A fitted model's guesses for materials that may not exist:

Task: estimate the ML-r2SCAN+U and HSE06 result for SrLaCrMoO6 (space group Pc, monoclinic).
Answer: largest squared electromechanical coupling factor for thickness-shear vibration 0.2 %

Task: estimate the ML-r²SCAN result for PbAl2Sb2O7 (space group R32, rhombohedral).
Answer: largest squared electromechanical coupling factor for thickness-shear vibration 3.0 %